Neural-network predictions for materials that may not exist (not calculations):

## Mn2BiSb6O18 (P1)
ML-r2SCAN results
ratio of bulk to shear moduli (K/G): 2.03

## Sr2Bi2Co4O11 (P2/m)
ML-r²SCAN+U results
ratio of bulk to shear moduli (K/G): 1.91

## ZrRhMg (Cmcm)
ML-r2SCAN results
ratio of bulk to shear moduli (K/G): 2.47

## Ag2CuPd3Rb4 (P-4m2)
ML-r2SCAN results
ratio of bulk to shear moduli (K/G): 2.42